Estimates only: a machine-learned model predicted what each named method would give, and no value below is a calculation or measurement. Some random noise has been added.

Property: dopant segregation energy; system: one Mo atom in an interstitial position at the Si (110) face beneath a layer of Ga (α-gallium) (remark: an idealized interface); surrogate r2SCAN value: about -2.3 eV.
The relaxed work of separation (cost per unit area of detaching the film, with the impurity on the more favourable face) obtained with surrogate r2SCAN for an interface holding C at 8.7 atoms per nm² between Nb (110) and MoO2 (010) (remark: not checked against measurements) is 0.9 J/m2.
What does surrogate r2SCAN give for the energy of segregation (dopant at the optimal interface site minus dopant in the semiconductor) of the Cu_i defect located at the SiGe (110)/ZrSi2 (C49) boundary (remark: an idealized interface)? -2.0 eV.
The predicted binding energy of the complex for neutral pair from neutral constituents (> 0 is attractive) for Pt on B's site next to interstitial W in cubic BAs (F-43m), using surrogate HSE06, is 0.9 eV.
Surrogate HSE06 | the nickel–phosphorus complex ($\mathrm{Ni_{i}}$–$\mathrm{P_{O}}$) in antiferrodistortive strontium titanate | association energy (neutral pair from neutral constituents, energy released on pairing) | 2.9 eV
Our surrogate HSE06 estimate of the binding energy (positive if they attract) (between neutral defects) for Li on Ge's site next to Na on Ge's site in diamond-cubic Ge (Fd-3m) is about 2.28 eV.
In the surrogate HSE06 description of Sb on Si's site next to interstitial Ag in diamond cubic Si (Fd-3m), the binding energy of the complex (neutral pair from neutral constituents, energy cost of separating the pair) is 0.1 eV.
